Approximate values from a learned model for materials that may not exist (not calculations)

When chromium diffusion via vacancies in chromium silicide CrSi3 in Fmmm, #69 (path: the easiest) is calculated with ML-r2SCAN on a learned potential's paths, the migration barrier is 2.80 eV.
When Se migration by the interstitial mechanism in Ba16As2Se13 in Fm-3m (path: the easiest) is calculated with ML-HSE06 on a learned potential's paths, the migration barrier is 0.62 eV.
We ran ML-HSE06 on a learned potential's paths on W_i diffusion in Rb2WSe4 (rubidium tetraselenotungstate) in Pnma, #62 (ion charge: 2, path: the easiest) and found that its migration barrier is 0.88 eV.
When Al_i diffusion in ordered In0.25Al0.75As in P-43m, #215 (ion charge: 3, path: the easiest) is calculated with ML-r2SCAN on a learned potential's paths, the migration barrier is 1.40 eV.
When palladium diffusion via vacancies in palladium platinum indium germanide Pd4PtInGe in P4/mmm, #123 (path: the easiest) is calculated with ML-r2SCAN on a learned potential's paths, the migration barrier is 1.13 eV.
We ran ML-r2SCAN+U on a learned potential's paths on zinc diffusion via vacancies in NiZnGeO4 in P4122, #91 (ion charge: 2, path: the easiest) and found that its migration barrier is 0.38 eV.
When Ge migration by the interstitial mechanism in MnGe2 in I4/mcm (path: the easiest) is calculated with ML-r2SCAN on a learned potential's paths, the migration barrier is 0.17 eV.
When Y migration by the vacancy mechanism in Y3ScBi2O9 in Cm (charge: 3, path: the easiest) is calculated with ML-r2SCAN on a learned potential's paths, the migration barrier is 2.24 eV.
We ran ML-r2SCAN+rVV10 on a learned potential's paths on barium diffusion via vacancies in PdBi2AgCu2Ba in Pmmm, #47 (path: the easiest) and found that its migration barrier is 1.88 eV.
When Mn migration by the interstitial mechanism in ScZr2Mn9 in R-3m (path: the easiest) is calculated with ML-r2SCAN on a learned potential's paths, the migration barrier is 0.67 eV.
We ran ML-r2SCAN on a learned potential's paths on Ni_i diffusion in intermetallic YNi2Ga in Pnma, #62 (path: the easiest) and found that its migration barrier is 0.48 eV.
We ran ML-HSE06 on a learned potential's paths on Co_i diffusion in cobalt palladium tantalum oxide Co2PdTa2O8 in C2/c, #15 (ion charge: 2, path: the easiest) and found that its migration barrier is 1.10 eV.
We ran ML-r2SCAN+rVV10 on a learned potential's paths on Cu migration by the interstitial mechanism in CuCrHfS4 in P2/m (charge: 2, path: the easiest) and found that its migration barrier is 0.41 eV.
We ran ML-r2SCAN+rVV10 on a learned potential's paths on antimony diffusion via vacancies in ordered SiAs0.4Sb1.6 in P-3m1, #164 (path: the easiest) and found that its migration barrier is 0.93 eV.
When silver diffusion via vacancies in Bi2AgGaTe3S5 in I-42d, #122 (ion charge: 1, path: the easiest) is calculated with ML-HSE06 on a learned potential's paths, the migration barrier is 0.66 eV.
When F migration by the interstitial mechanism in YOF in Fddd (charge: -1, path: the easiest) is calculated with ML-r2SCAN on a learned potential's paths, the migration barrier is 0.61 eV.